A fitted model's guesses for possibly hypothetical materials (not calculations)

ML-r²SCAN+rVV10 run on CeO2(110) (fluorite type)–Ca(001) interface (remark: this method failed a lab check) finished: separation work = 2.4 J m⁻²
ML-r2SCAN run on Sr3YMg4Pd4 (P21/c), (010) surface finished: surface energy σ = 0.7 J m⁻²
ML-r2SCAN run on MgZrIr2 (Fm-3m) finished: formation energy from the elements = -0.8 eV per atom
ML-r²SCAN+rVV10 run on amorphous In38Si31Sn16Ga15 oxide (remark: a learned potential made the glass) finished: Young's modulus (Y) = 95 GPa
ML-r2SCAN run on V2CS (P63/mmc), neutral S vacancy, S-rich finished: formation energy E_f = 2.6 eV
ML-r²SCAN+rVV10 run on RuTa5Se8 (P2/m) finished: predicted Eg = 0.0 eV
ML-r2SCAN run on Hf2Sc9Ta7As2N (Pm) finished: formation energy from the elements = -0.4 eV per atom
ML-r²SCAN with HSE06 band edges run on CdP4 (P21/c), Si-for-P substitution, growth conditions giving the lowest defect formation energy (remark: further charges may be stable) finished: formation energy (EF = Eg/2) = 0.4 eV